A fitted model's guesses for known or invented materials

Si(111) contacted by HfNi2Ga, with Ga segregated at the interface / ML-r2SCAN with HSE06 band edges (remark: this method failed a lab check) / Schottky barrier Φ_n 0.48 eV
Fe5Gd3NiO12 in C2 / ML-optB86b-vdW / estimated band gap 0.00 eV